Calculated results with some random noise added

Formula & Symmetry & Case & Theory & Remark & Binding energy Eb for (B_{C}–V_{Si})⁻¹ from B_{C}⁻¹ + V_{Si}⁰ (positive = bound) [eV] \\
\hline
3C-SiC & F-43m & B on C's site next to a vacancy of Si & approximate HSE06 hybrid DFT & B_C–v_Si(-1) can rearrange into a lower defect; v_Si can rearrange into a lower defect & 1.35 \\